Compound	Symmetry	Functional	Remark	Magnetic moment per atom [μB/atom]
tetragonal CsCu5PtP2	P4mm	ML-r²SCAN	-	0.000
La4Al2Sb5	P-3m1	ML-r²SCAN+rVV10	-	0.000
Ho3Ag4Pb2Se7	I4/mmm	ML-r²SCAN+rVV10	4f moments left out	0.000
MgF8As15	P1	ML-r²SCAN+rVV10	-	0.001
tetragonal Ba4V2GaNi8Ir	I4mm	ML-r²SCAN	-	0.001
tetragonal Rb2Li2HfO4	P4_2/mcm	ML-HSE	-	0.000
rhombohedral La28Y3Ir9Pd3Au12	R-3m	ML-r²SCAN	-	0.001
orthorhombic AlP3Sb2Te3	Pmmn	ML-r²SCAN	-	0.000
cubic NdCoSi	P2_13	ML-r²SCAN+rVV10	4f moments left out	0.001
hexagonal Ga2Si	P6_3/mmc	ML-r²SCAN+rVV10	-	0.000
Tl4Te3	Pnnm	ML-r²SCAN	-	0.000
Ta29PN50	Amm2	ML-r²SCAN	-	0.000